Estimates for ideal, clean interfaces

{"formula": "P6/mmm YSi2(10-10) on I41/amd Sn(100)", "xc": "ML-predicted r²SCAN+rVV10", "ideal work of separation [J/m^2]": 1.09}